- Fe4CoB3 in Fmm2, neutral boron-site vacancy, B-rich conditions: ML-r2SCAN meta-GGA defect formation energy 1.2 eV
- FePd5P in P4/mmm, neutral palladium-site vacancy, Pd-rich conditions: ML-r2SCAN meta-GGA defect formation energy 1.4 eV
- CaVO3 in P2_1/m, neutral oxygen-site vacancy, O-rich conditions: ML-r2SCAN+U defect formation energy 5.0 eV
- La6Mg10SiSb in Immm, neutral Mg vacancy, Mg-rich: ML-r2SCAN meta-GGA defect formation energy 0.9 eV
- TbFeSi2 in P21/m, neutral Fe vacancy, Fe-rich: ML-r2SCAN meta-GGA defect formation energy 1.4 eV
- CuRuPtO4 in P3, neutral oxygen-site vacancy, O-rich conditions: ML-r2SCAN meta-GGA defect formation energy 2.9 eV
- Y2GaVO6 in P2_1/c, neutral oxygen-site vacancy, O-rich conditions: ML-r2SCAN meta-GGA defect formation energy 5.7 eV
- CuEr2GaTe4 in I-42m, neutral copper-site vacancy, Cu-rich conditions: ML-r2SCAN meta-GGA defect formation energy -0.2 eV